Read every value below as a machine-learned estimate of what the stated method would give, not as a calculation or measurement. Some random noise has been added.

When the K (110)/rock salt-type TiC (110) junction incorporating H at 3.4 atoms per nm² (remark: this method has passed no lab check, and failed one on pairs that react) is treated with ML-estimated r²SCAN+rVV10, the film-substrate work of separation (including relaxation, with the impurity remaining on the surface where it is more stable) is about 0.65 J m⁻².
We report the ML-estimated r²SCAN+rVV10 relaxed interfacial work of separation for Tl (0001) in contact with delafossite-type PtCoO2 (11-20) across an interface containing B at 4.6 atoms per nm² (remark: this method has passed no lab check, and failed one on pairs that react) as about 0.98 J m⁻².
The ML-estimated r²SCAN+rVV10 number for the relaxed work of separation (impurity left on the energetically preferred surface) of the Ag (111)/Ca-terminated orthorhombic perovskite-type CaSnO3 (010) interface with an amount of H equivalent to 0.77 ML (remark: this method failed a lab check: a work of adhesion's change between two substrates) is about 0.9 J m⁻².
For Pd-terminated delafossite-type PdCoO2 (0001) coated with Mo (110), with S at a coverage of 0.40 ML at the boundary (remark: not checked against measurements), we find the ML-estimated r²SCAN work of separation to be 2.0 J m⁻².
Going by ML-estimated r²SCAN, the work of separation after relaxation for Pt (111) bonded to CuAl2-type Ni2B (101) with 1/4 ML of F in between (remark: not checked against measurements) should be 1.51 J m⁻².
Going by ML-estimated HSE06, the E<sub>bind</sub> (neutral pair from neutral constituents, positive means attraction) for an O-site vacancy complexed with substitutional Sb on the O site in rhombohedral AlLaO<sub>3</sub> (R-3c) should be 4.12 eV.
We consider N on S's site next to Sc on W's site in 2H-WS2 (P63/mmc), for which the ML-estimated HSE06 complex binding energy (neutral defects, energy released on pairing) is 0.69 eV.
[ML-estimated HSE06] The binding energy of the complex for neutral defects (positive = bound) for a zirconium–iron defect pair (Zr_i–Fe_In) in InP is 1.79 eV.
